Approximate values: calculated results with some random noise added.

Entry for an In–Sc defect pair (In_{Hf}–Sc_{Hf}) in monoclinic HfO2 (P21/c): approximate HSE06 E_bind for neutral defects (isolated defects minus complex) = 0.68 eV.
In this work, the E_seg (from bulk Ge) for Sn in place of Ge at the interface of GaAs on Ge(110) (1.46×10¹⁴ per cm²) at the approximate r2SCAN level is about -0.08 eV.
Within the approximate HSE06 approximation, the (5+/4+) transition level above the valence band for C on N's site next to a vacancy of Al in wurtzite AlN (P63mc) (remark: C_N–v_Al(+5) can rearrange into a lower defect; C_N–v_Al(+5) may not be converged; C_N–v_Al(+4) can rearrange into a lower defect; C_N–v_Al(+4) may not be converged; C_N–v_Al can rearrange into a lower defect) takes the value about -0.24 eV.
With approximate HSE06, the Em (3D) for Br migration by the interstitial mechanism in TiO2 (P42/mnm, rutile, charge -1) (remark: In r2SCAN another form that isn't compact lies up to 0.2 eV below the one that the barrier counts from; The lowest form's or the saddle's largest moves, in the smaller cell and then in HSE06, add up to over 0.8 Å, so HSE06's value is less sure) is about 1.33 eV.
The approximate r2SCAN value of the ΔE (substituting for In in bulk InP, relative to the main interface site) for B incorporated on Al or In sites at the In0.5Al0.5As/InP(001) heterojunction interface (1.43×10¹⁴ atoms/cm²) is 0.1 eV.
Approximate r2SCAN predicts the diffusivity activation energy EA for diffusion of W-site vanadium via W vacancies in bcc W (Im-3m) to be about 5.38 eV.
For Al on Zr's site next to N on O's site in monoclinic ZrO2 (P21/c) (remark: the host may rearrange around Al_Zr–N_O(0)), we find the approximate HSE06 E_bind for neutral defects (isolated defects minus complex) to be about 2.5 eV.
Result for an Y–Zn defect pair (Y_{Al}–Zn_{Al}) in wurtzite AlN (P63mc), approximate HSE06 level, E_bind for neutral defects (isolated defects minus complex): 0.27 eV.
System: a Sn–H defect pair (Sn_{Ge}–H_{i}) in alpha-Ge; functional: approximate HSE06; E_bind for Sn_{Ge}[0] + H_{i}[−] -> (Sn_{Ge}-H_{i})[−] (isolated defects minus complex): 0.1 eV.
Approximate HSE06 predicts the (0/−) acceptor level below the conduction band for a B–Ca defect pair (B_{Ga}–Ca_{Ga}) in hexagonal GaN to be about 2.04 eV.
The approximate HSE06 functional places the change in band lineup (Al0.25Ga0.75N minus GaN) for In incorporated on Al or Ga sites at the Al0.25Ga0.75N/GaN(0001) heterojunction interface (2.85×10¹⁴ atoms/cm²) at about -0.11 eV.
Note on interstitial Ta (Ta_{i}) diffusion in wurtzite GaN (P63mc, +2 charge state, unpaired electrons: 1): barrier to migration along the (0 0 1) plane with approximate HSE06 is about 1.3 eV.
Approximate HSE06 predicts the (+/0) donor level below the conduction band for a B–Li defect pair (B_{Al}–Li_{Al}) in wurtzite AlN (remark: the host may rearrange around B_Al–Li_Al(+1)) to be 5.3 eV.
For the AlAs/GaAs(001) heterostructure with an interfacial As atom replaced by Te (1.56×10¹⁴ atoms/cm²), approximate r2SCAN gives the segregation energy from bulk GaAs as 0.0 eV.
Within approximate HSE06, the (4+/2+) transition level above the valence band for a C–vacancy defect pair (C_{O}–v_{O}) in α-Al2O3 (remark: C_O–v_O(+4) may not be converged) comes to about 2.66 eV.
With exchange and correlation described by approximate HSE06, the E_bind for neutral defects (isolated defects minus complex) for a F–Li defect pair (F_{O}–Li_{Zn}) in wurtzite ZnO (P63mc) (remark: a level of Li_Zn(0) may be missing; Li_Zn probably holds its hole too weakly here) is 2.92 eV.
With exchange and correlation described by approximate r2SCAN+rVV10, the ideal work of separation for Fm-3m PtSn2(111) on Fm-3m Rh(111) is about 2.9 J m⁻².
